Learned estimates of DFT results (not simulated directly).

ZnGaSbS (space group R3m), (0001) surface by ML-r²SCAN => ionization energy 4.88 eV
Sc2Ni14Ge7Pt43 (space group Cm) by ML-r²SCAN => E_f -0.30 eV atom⁻¹
α-Cr, dilute-limit Mg incorporation by ML-r²SCAN => impurity solution energy relative to its pure element 1.29 eV
Sn2Cr7Ga2Hg2Ba2O22 (space group P-3m1), at 300 K by ML-r2SCAN+U => κ_lat without phonon-isotope scattering 5.6 W/mK
non-crystalline Fe-B-Co (9 at.% B and 8 at.% Co, balance Fe) by ML-r²SCAN (remark: a learned potential made the glass; the modulus is about 15% above a fully relaxed glass's) => tensile modulus 155 GPa
CoTa6Sb (space group Pm-3), (210) surface plane by ML-PBEsol => work function φ 4.20 eV
Sr2P5O15 (space group P2/c), at 300 K by ML-r2SCAN+U => κ_lat without phonon-isotope scattering 1.07 W/mK
Al0.3125Ga0.6875Sb/In0.375Ga0.625As0.8125Sb0.1875 on InAs(001) by ML-HSE06 with spin–orbit coupling (remark: this method failed a lab check) => band offset CBM(second layer) − CBM(first layer) -1.04 eV
Ba2Ge (space group Pnma), substitutional K on the Ba site, in the growth that favours it most by ML-r2SCAN with HSE06 band edges (remark: further charges may be stable) => formation energy ΔE_f with the Fermi level at the center of the bandgap 0.31 eV
Cu3Au (111) deposited on potassium chloride (110) by ML-r2SCAN+rVV10 with HSE06 band edges => E_c − E_F at the interface 2.91 eV
Zn2SiTe4 (space group I-42m), (101) surface plane by ML-r2SCAN+rVV10 => ionization energy 5.47 eV
GaAsSb (12.5% Sb)/gallium phosphide heterojunction, pseudomorphic on GaAs(001) by ML-HSE06 with spin–orbit coupling (remark: this method failed a lab check) => band offset VBM(first layer) − VBM(second layer) 0.50 eV
Li2Zn2Se3O12 (space group Pbcn), substitutional C on the O site by ML-r2SCAN with HSE06 band edges (remark: further charges may be stable) => (1-/0) acceptor level above the valence band 3.74 eV
In2Co4NiMg (space group Cm) by ML-HSE06 => predicted bandgap 0.00 eV
Al5GaZn3 (space group P3m1), (11-20) surface plane by ML-r²SCAN => surface formation energy 0.79 J/m2
InGaTe2Au2Se2 (space group Pm) by ML-r2SCAN+rVV10 => m_h 0.51 m_e